# Values estimated by a neural network for possibly hypothetical materials (not calculations)

| Formula | Symmetry | System | Theory | Remark | Result |
|---|---|---|---|---|---|
| Cr3LiFr2F12 | P1 | 300 K | ML-r2SCAN+U | - | isotopically pure lattice thermal conductivity 1.29 W m-1 K-1 |
| AlLuCl6 | P312 | - | ML-r2SCAN+U+rVV10 | - | electron effective mass 2.14 m₀ |
| B-site ordered inverse spinel nickel ferrite | P4_122 | V_O⁰ center, O-rich chemical potentials | ML-r2SCAN+U | - | formation energy E_f 4.18 eV |
| monolayer PbI2 on Pt3Sn(111) | - | - | ML-r2SCAN+rVV10 with HSE06 band edges | this method failed a lab check | Schottky barrier to the conduction band 0.56 eV |
| stack with a mixed oxide of niobium (50%) and tin (50%) between amorphous SiO2 and amorphous HfO2 | - | - | ML-r²SCAN | a learned potential made the glass; this method failed a lab check; the HfO2 is largely crystalline | threshold-voltage change (ΔV_TH) -0.159 V |
| Er2Pt/Si(001) stack | - | - | ML-r2SCAN with HSE06 band edges | this method failed a lab check; 4f levels left out | Schottky barrier to the conduction band 0.19 eV |
| ZrLu2O5 | Cmcm | Zr_Lu center | ML-r2SCAN with HSE06 band edges | further charges may be stable | (+/0) donor level above the valence band 5.07 eV |
| MnTe6O13 | R-3 | - | ML-HSE | - | estimated bandgap energy 3.60 eV |